| Formula | Functional | Result |
|---|---|---|
| GaAs₀.₁₈₇₅Sb₀.₈₁₂₅–GaAs heterointerface on InAs(001) | ML-HSE06+SOC | predicted energy gap of GaAs₀.₁₈₇₅Sb₀.₈₁₂₅ 0.43 eV |
| GaAs0.4375P0.5625/AlP on GaAs(001) | ML-HSE06+SOC | predicted energy gap of GaAs₀.₄₃₇₅P₀.₅₆₂₅ 1.7 eV |
| In₀.₄₃₇₅Ga₀.₅₆₂₅P–Al₀.₆₈₇₅Ga₀.₃₁₂₅P₀.₁₈₇₅Sb₀.₈₁₂₅ heterointerface on InP(001) | ML-HSE06+SOC | predicted energy gap of In₀.₄₃₇₅Ga₀.₅₆₂₅P 1.3 eV |
| In₀.₃₁₂₅Al₀.₃₁₂₅Ga₀.₃₇₅As₀.₅Sb₀.₅–In₀.₇₅Ga₀.₂₅As heterointerface on InP(001) | ML-HSE06+SOC | predicted energy gap of In₀.₃₁₂₅Al₀.₃₁₂₅Ga₀.₃₇₅As₀.₅Sb₀.₅ 0.9 eV |
| GaAs–Cd₀.₃₇₅Mg₀.₆₂₅S heterointerface on ZnTe(001) | ML-HSE06+SOC | predicted energy gap of GaAs 0.37 eV |
| In₀.₁₈₇₅Al₀.₈₁₂₅Sb–In₀.₂₅Al₀.₇₅As₀.₆₈₇₅Sb₀.₃₁₂₅ heterointerface on GaSb(001) | ML-HSE06+SOC | predicted energy gap of In₀.₁₈₇₅Al₀.₈₁₂₅Sb 1.3 eV |
| In₀.₆₂₅Al₀.₃₇₅As₀.₆₈₇₅P₀.₃₁₂₅–AlSb heterointerface on AlSb(001) | ML-HSE06+SOC | predicted energy gap of In₀.₆₂₅Al₀.₃₇₅As₀.₆₈₇₅P₀.₃₁₂₅ 0.7 eV |
| Al₀.₃₁₂₅Ga₀.₆₈₇₅As–Zn₀.₆₈₇₅Mg₀.₃₁₂₅Se heterointerface on GaAs(001) | ML-HSE06+SOC | predicted energy gap of Al₀.₃₁₂₅Ga₀.₆₈₇₅As 1.7 eV |